Predictions of a model fitted to DFT for real and hypothetical materials:

When Mg3Ru2Br13 (C2, no. 5) is calculated with ML-r2SCANh (remark: without LO-TO splitting), the highest-frequency Γ mode without LO–TO splitting is 302 cm-1.

We ran ML-r²SCAN on LaCoPN (P4/nmm, no. 129) (remark: without LO-TO splitting) and found that its highest-frequency Γ mode without LO–TO splitting is 719 cm-1.

When Al2GeSe (I-42d, no. 122) is calculated with ML-r²SCAN (remark: without LO-TO splitting), the highest-frequency Γ mode without LO–TO splitting is 395 cm-1.

We ran ML-HSE on LiBe2BO4 (P-3m1, no. 164) (remark: without LO-TO splitting) and found that its highest-frequency Γ mode without LO–TO splitting is 1172 cm-1.

When Cu4OI2 (Cm, no. 8) is calculated with ML-r²SCAN (remark: without LO-TO splitting), the highest-frequency Γ mode without LO–TO splitting is 535 cm-1.

We ran ML-r²SCAN on SrPdF6 (P-31c, no. 163) (remark: without LO-TO splitting) and found that its highest-frequency Γ mode without LO–TO splitting is 620 cm-1.

When SrPt (Cmcm, no. 63) is calculated with ML-r²SCAN (remark: without LO-TO splitting), the highest-frequency Γ mode without LO–TO splitting is 139 cm-1.

When Sr5Au3 (I4/mcm, no. 140) is calculated with ML-r²SCAN (remark: without LO-TO splitting), the highest-frequency Γ mode without LO–TO splitting is 141 cm-1.

We ran ML-r2SCAN+rVV10 on KYGeS4 (P21) (remark: without LO-TO splitting) and found that its highest-frequency Γ mode without LO–TO splitting is 428 cm-1.

We ran ML-r²SCAN on Ba7MgIr8F48 (P-1, no. 2) (remark: without LO-TO splitting) and found that its highest-frequency Γ mode without LO–TO splitting is 649 cm-1.

When Ta2NbO8 (C2/m, no. 12) is calculated with ML-r²SCAN (remark: without LO-TO splitting), the highest-frequency Γ mode without LO–TO splitting is 987 cm-1.

When BaAc2O4 (Pnma, no. 62) is calculated with ML-PBE0 (remark: without LO-TO splitting), the highest-frequency Γ mode without LO–TO splitting is 523 cm-1.

We ran ML-r2SCAN+U on BaIn2F8 (C2/m, no. 12) (remark: without LO-TO splitting) and found that its highest-frequency Γ mode without LO–TO splitting is 513 cm-1.

We ran ML-r²SCAN on TiSnIrO6 (R-3m, no. 166) (remark: without LO-TO splitting) and found that its highest-frequency Γ mode without LO–TO splitting is 743 cm-1.

We ran ML-r2SCAN+U on Ca6TiO8 (P4/ncc) (remark: without LO-TO splitting) and found that its highest-frequency Γ mode without LO–TO splitting is 619 cm-1.

When LiVAsH3O7 (P-1, no. 2) is calculated with ML-r²SCAN (remark: without LO-TO splitting), the highest-frequency Γ mode without LO–TO splitting is 3542 cm-1.

When POF3 (P1, no. 1) is calculated with ML-r2SCAN+rVV10 (remark: without LO-TO splitting), the highest-frequency Γ mode without LO–TO splitting is 1201 cm-1.

When KAgFeSi4O10 (P-1, no. 2) is calculated with ML-r2SCAN+U (remark: without LO-TO splitting), the highest-frequency Γ mode without LO–TO splitting is 1136 cm-1.

We ran ML-r²SCAN on NiLaAlO4 (Cmcm, no. 63) (remark: without LO-TO splitting) and found that its highest-frequency Γ mode without LO–TO splitting is 804 cm-1.

When GaAsSe2S2 (P1) is calculated with ML-r2SCAN+rVV10 (remark: without LO-TO splitting), the highest-frequency Γ mode without LO–TO splitting is 389 cm-1.

When wurtz-stannite Li2CdSiS4 is calculated with ML-r²SCAN (remark: without LO-TO splitting), the highest-frequency Γ mode without LO–TO splitting is 537 cm-1.

When Mn3Y4V6O24 (P-1) is calculated with ML-r2SCAN+U (remark: without LO-TO splitting), the highest-frequency Γ mode without LO–TO splitting is 922 cm-1.

We ran ML-r2SCAN+rVV10 on ordered CoSe0.5S0.5 (P4mm, no. 99) (remark: without LO-TO splitting) and found that its highest-frequency Γ mode without LO–TO splitting is 364 cm-1.

We ran ML-r2SCAN+rVV10 on Ba5OS4 (I4) (remark: without LO-TO splitting) and found that its highest-frequency Γ mode without LO–TO splitting is 261 cm-1.